In₀.₅₆₂₅Al₀.₁₈₇₅Ga₀.₂₅As/AlAs₀.₆₈₇₅Sb₀.₃₁₂₅ interface, (110) orientation, at the in-plane lattice constant of AlP
functional: ML-HSE06 + SOC
remark: this method failed a lab check
band offset CBM(AlAs₀.₆₈₇₅Sb₀.₃₁₂₅) − CBM(In₀.₅₆₂₅Al₀.₁₈₇₅Ga₀.₂₅As): 0.0 eV

Ba2ZnAsN (P4/mmm), (001) surface
functional: ML-r2SCAN
electron work function: 2.2 eV

hexagonal InGaO₃(0001)/cubic Li₂Te(110) interface, lattice match 4
functional: ML-r2SCAN+rVV10
remark: this method failed a lab check
work of separation per unit area: 1.1 J m-2

Sr₅Sn₂P₆ (Pbam, #55), Na_Sr defect
functional: an ML model of the study of a defect (r2SCAN, against HSE06's band edges)
remark: further charges may be stable
defect formation energy (DFE) with EF at the center of the band gap, under defect-favoring growth conditions: 0.7 eV

Si₇GeO₁₆ (C2/m, #12)
functional: ML-r2SCAN
B0: 91 GPa

YGa₆/β-Ga₂O₃(100) stack
functional: ML-r2SCAN with HSE06 band edges
remark: this method failed a lab check
Ec − EF at the interface: 0.1 eV

amorphous titanium niobium lead oxide (Nb/(Ti+Nb+Pb) = 0.11, Pb/(Ti+Nb+Pb) = 0.06)
functional: ML-r2SCAN with HSE06's shift
remark: a learned potential made the glass; this method failed a lab check
estimated Tauc gap energy ET: 3.9 eV

orthorhombic InI(010)/orthorhombic FeAl₆(001) interface
functional: ML-r2SCAN+rVV10
remark: this method failed a lab check
work of separation per unit area: 0.7 J m-2

Bi₄Te₃S₃ (Cm, #8), N_S defect
functional: ML-r2SCAN+rVV10 with HSE06 band edges
remark: further charges may be stable
(0/−) defect level above the top of the valence band: 0.0 eV

ML ZrSe₂ contacted by Fe(110)
functional: ML-r2SCAN+rVV10
unrelaxed work of adhesion: 1.6 J m-2

NbRh₃/6H-SiC(0001) stack
functional: ML-r2SCAN with HSE06 band edges
remark: this method failed a lab check
Ec − EF at the interface: 1.5 eV

Ba3Rh4Cu2 (C2/m)
functional: ML-PBEsol
estimated bandgap: 0.0 eV

zinc-blende ZnTe(110)/orthorhombic CsO(010) interface
functional: ML-r2SCAN+rVV10 with HSE06 band edges
band offset VBM(ZnTe) − VBM(CsO): -0.6 eV

Hf₀.₉Ho₀.₁O₁.₉₅ in contact with GaAs
functional: ML-r2SCAN with hybrid band edges
remark: a learned potential made the glass; this method failed a lab check; 4f levels left out
CBO (barrier for electrons): 2.1 eV

Co₂NiRh(0001) surface (R3̄m, #166)
functional: ML-r2SCAN
electron work function: 4.8 eV

Ca3MgZn3 (C2/m)
functional: ML-r2SCAN
plasma energy: 3.8 eV

a-Hf-Sc-O-N (cation ratio Hf:Sc = 80:20, N/(N+O) = 0.5)
functional: ML-r2SCAN+rVV10
remark: a learned potential made the glass
ΔE_form: -2.7 eV/atom

Al₀.₃₁₂₅Ga₀.₆₈₇₅Sb/Al₀.₉₃₇₅Ga₀.₀₆₂₅Sb interface, (001) orientation, at the in-plane lattice constant of GaSb
functional: ML-HSE06 + SOC
remark: this method failed a lab check
band offset VBM(Al₀.₃₁₂₅Ga₀.₆₈₇₅Sb) − VBM(Al₀.₉₃₇₅Ga₀.₀₆₂₅Sb): 0.3 eV

rhombohedral Sr₂NBr(101̄4)/cubic RbBr(110) interface
functional: ML-r2SCAN+rVV10
remark: this method failed a lab check
work of separation per unit area: 0.3 J m-2

TiFe₃Ge₂(0001) surface (P6₃/mmc, #194)
functional: ML-r2SCAN
energy of adsorption of CO (r²SCAN meta-GGA): -2.0 eV

a-Ta-O-N (N/(N+O) = 0.45)
functional: ML-r2SCAN+rVV10
remark: a learned potential made the glass
ΔE_form: -2.2 eV/atom

Zr₄Si₈IrPt₇ (Pm, #6)
functional: ML-r2SCAN
plasma energy: 2.6 eV

Cu₂ScO₄ (I4₁/a, #88), vacancy-mediated scandium self-diffusion, ion charge: 1, path: the easiest
functional: ML-HSE06 on a learned potential's paths
diffusion energy barrier: 2.3 eV

interface between Mo(110) and Mo-terminated MoB₂(0001)
functional: ML-r2SCAN+rVV10
remark: this method failed a lab check
interface separation energy: 5.6 J m-2

Cr₃Ni₅Ag₆F₂₄ (Pccn, #56)
functional: ML-r2SCAN+U
hole effective mass mp*: 17 m_e

ML BiOI contacted by ZrSiTe
functional: ML-r2SCAN+rVV10
unrelaxed work of adhesion: 0.2 J m-2

La₃Se₄/AlGaN₂(0001̄) stack
functional: ML-r2SCAN with HSE06 band edges
remark: this method failed a lab check
Ec − EF at the interface: 2.2 eV

HgMg₂As₂(0001) surface (P3̄m1, #164), from the bulk band edges
functional: ML-HSE06
IP: 4.6 eV

BaBi₂Se₄ (R3̄m, #166)
functional: ML-r2SCAN+rVV10
static relative permittivity: 41

Li₇Al₇Hg₁₄Os₄SeS₃₅ (C2, #5)
functional: ML-r2SCAN
shear modulus G: 18 GPa

SrMnC2O6 (P-31c)
functional: ML-r2SCAN+U and HSE06
static relative permittivity: 10

TlIn(CO₃)₂ (R3̄, #148)
functional: ML-r2SCAN
estimated bandgap: 4.1 eV